Q: What does ML-r2SCAN give for CuPt4Pd3 (space group C2/m, monoclinic)?
A: The imaginary part of the dielectric function at 633 nm is 20.3.

Q: What does ML-r2SCAN give for Pt10LaSr (space group Pmmm, orthorhombic)?
A: The imaginary part of the dielectric function at 633 nm is 23.8.

Task: estimate the ML-r2SCAN result for Cr8Ge7BiMo8 (space group P-6m2, hexagonal).
Answer: imaginary part of the dielectric function at 633 nm 25.1

Q: What does ML-r2SCAN give for Bi3Ti5Se (space group P63/mcm, hexagonal)?
A: The imaginary part of the dielectric function at 633 nm is 16.7.

Q: What does ML-r2SCAN give for Fe3Ir3Pt (space group R-3)?
A: The imaginary part of the dielectric function at 633 nm is 36.5.

Q: What does ML-r2SCAN give for AgGa3Cu2 (space group P-4m2, tetragonal)?
A: The imaginary part of the dielectric function at 633 nm is 20.9.

Task: estimate the ML-r2SCAN result for Mg2V15Re21Si14Pt9 (space group I-4m2).
Answer: imaginary part of the dielectric function at 633 nm 31.7

Q: What does ML-r2SCAN give for GaCuLu4O (space group Cmcm, orthorhombic)?
A: The imaginary part of the dielectric function at 633 nm is 21.2.

Task: estimate the ML-r2SCAN result for Y2CoNi4As2Rh (space group Pmc21, orthorhombic).
Answer: imaginary part of the dielectric function at 633 nm 19.6

Q: What does ML-r2SCAN give for Ga3ZnAu (space group Cmcm, orthorhombic)?
A: The imaginary part of the dielectric function at 633 nm is 34.1.

Task: estimate the ML-r2SCAN result for Ac6Dy7AlS13 (space group C2).
Answer: imaginary part of the dielectric function at 633 nm 4.4

Q: What does ML-r2SCAN give for MoAgPtPd (space group P4mm, tetragonal)?
A: The imaginary part of the dielectric function at 633 nm is 26.3.